Surrogate-model predictions for real and hypothetical materials (not simulated directly)

tetragonal SrPtSnSi2 [I4mm, no. 107] / ML-DFT-r2SCAN / average linear thermal expansion coefficient at 300 K: 13.4 ppm/K
interface of PbGeO3 with AgSbO3 (substrate: LaAlO3(001)) / an ML model of a dielectric-dependent hybrid+SOC (remark: this method failed a lab check) / valence band offset (PbGeO3 relative to AgSbO3): 0.27 eV
orthorhombic HfPd2O6(210) [Pbcn, no. 60] / ML-r2SCAN+rVV10 / surface formation energy: 1.84 J m⁻²
glassy Pb16.2Nb15.9In4.8O63.1 / ML-r2SCAN+rVV10 (remark: a learned potential made the glass) / formation energy per atom: -2.28 eV/atom